Machine-learning estimates, not calculations

Calculations on Fm-3m CdF2(111) on R-3m KNdS2(0001) with ML-r²SCAN+rVV10 yield a work of separation of 0.38 J/m².

With ML-r²SCAN+rVV10, we obtain for the NiTe2(0001) (P-3m1)/In(001) (I4/mmm) interface a work of separation of 0.71 J/m².